Rough figures, taken from calculations and perturbed at random.

With the approximate HSE functional, the E_seg (from bulk Ge) for Sb in place of Ge or Si at the interface of Ge on Si(110) (1.59×10¹⁴ per cm²) works out to 0.0 eV.
If you need the energy of segregation to the interface from within InP for B replacing Al or In at the interface of In0.5Al0.5As grown on InP(001) (0.72×10¹⁴ per cm²), approximate r²SCAN gives -0.12 eV.
With exchange and correlation described by approximate r²SCAN, the energy of segregation to the interface from within Si0.5Ge0.5 for S_Ge or S_Si at the Si0.5Ge0.5/Ge(001) heterointerface (1.55×10¹⁴ per cm²) (remark: the alloy is an ordered stand-in) is 0.05 eV.
With exchange and correlation described by approximate r²SCAN, the energy of segregation to the interface from within Si0.75Ge0.25 for O_i at the Si0.75Ge0.25/Si(110) heterointerface (1.19×10¹⁴ per cm²) (remark: the alloy is an ordered stand-in) is 0.00 eV.
The approximate r²SCAN number for the E_seg (from bulk Si) of Si0.5Ge0.5 on (111) Si with Al substitution for either Ge or Si at the interface (0.65×10¹⁴ per cm²) (remark: the alloy is an ordered stand-in) is -0.27 eV.
For reference, the approximate r²SCAN E_seg (from bulk Ge) for Zn_Ge or Zn_Si at the Ge/Si0.25Ge0.75(001) heterointerface (1.59×10¹⁴ per cm²) (remark: the alloy is an ordered stand-in) is 0.03 eV.
For Se incorporated on the N sublattice at the Al0.25Ga0.75N-on-GaN(0001) interface (2.85×10¹⁴ per cm²), the energy of segregation to the interface from within GaN at the approximate r²SCAN level of theory is 0.05 eV.
Using approximate r²SCAN, we find that the energy of segregation to the interface from within AlAs for O incorporated on the As sublattice at the AlAs-on-GaAs(001) interface (1.56×10¹⁴ per cm²) (remark: a nearly equal site gives another shift) is about -0.02 eV.
The approximate r²SCAN energy of segregation to the interface from within InAs for Cl as an interstitial at the interface of InAs on GaSb(001) (1.33×10¹⁴ per cm²) is about -0.30 eV.
Property: energy of segregation to the interface from within InP; system: Al in place of Ga or In at the interface of In0.5Ga0.5As on InP(001) (0.72×10¹⁴ per cm²); approximate r²SCAN value: -0.04 eV.
When O as an interstitial at the interface of Si0.5Ge0.5 on Si(111) (1.95×10¹⁴ per cm²) (remark: the alloy is an ordered stand-in) is treated with approximate HSE, the energy of segregation to the interface from within Si0.5Ge0.5 is -0.01 eV.
According to approximate r²SCAN, the E_seg (from bulk Si) for Te in place of Si at the interface of GaP on Si(001) (1.69×10¹⁴ per cm²) equals -0.29 eV.
The approximate HSE E_seg (from bulk Ge) for N in place of Ge or Si at the interface of Ge on Si(110) (1.59×10¹⁴ per cm²) (remark: another sort of site lies lower) is -0.6 eV.
